Neural-network predictions for materials that may not exist (not first-principles results):

Q: What does ML-DD-RSH-CAM give for a Zr dopant on a Bi site in orthorhombic Bi2Se3 (Pnma) (remark: further charges may be stable)?
A: The (+1/0) thermodynamic transition level above the valence band edge is 1.47 eV.

Q: What does ML-DD-RSH-CAM give for a Mg dopant on a Cu site in tetragonal Cu2MoS4 (P-42m) (remark: further charges may be stable)?
A: The (+1/0) thermodynamic transition level above the valence band edge is 1.07 eV.